Neural-network predictions:

We ran ML-DFT-LDA on tetragonal Nb4AuPd7 in I-4m2 and found that its rigidity modulus is 84 GPa.
When orthorhombic Sr7Y8Ga3Co7Ni in Cmcm is calculated with ML-r2SCAN meta-GGA, the rigidity modulus is 18 GPa.
We ran ML-r2SCAN+U on orthorhombic PrMn2O5 in Ibam and found that its rigidity modulus is 75 GPa.
We ran ML-r2SCAN meta-GGA on orthorhombic ZnZr3Pd2N in Amm2 and found that its rigidity modulus is 60 GPa.
When rhombohedral SrLaBi2 in R-3m is calculated with ML-r2SCAN+rVV10, the rigidity modulus is 14 GPa.
We ran ML-r2SCAN meta-GGA on RbBaThTaO6 in F-43m and found that its rigidity modulus is 80 GPa.
When Ge2ClF3 in C2221 is calculated with ML-r2SCAN+rVV10, the rigidity modulus is 9 GPa.
We ran ML-r2SCAN+U on rhombohedral Mg4SiSnO8 in R-3 and found that its rigidity modulus is 93 GPa.